# Values estimated by a neural network for known or invented materials (not first-principles results)

ML-DD-RSH-CAM with spin-orbit coupling run on Mg6Ga3Cu2AgTe12 in I-42m, no. 121 finished: predicted band-gap energy = 2.1 eV
ML-r2SCAN+rVV10 run on Tm2GaSiSe4 in P-3m1, (0001) surface (remark: 4f levels left out) finished: ionisation energy = 5.8 eV
ML-r2SCAN+rVV10 run on Li2MgZnN2 in I-42d, no. 122 finished: B_0 = 117 GPa
ML-r2SCAN+rVV10 run on HfS3(010) surface in Cmcm, no. 63, from the bulk band edges finished: ionisation energy = 6.1 eV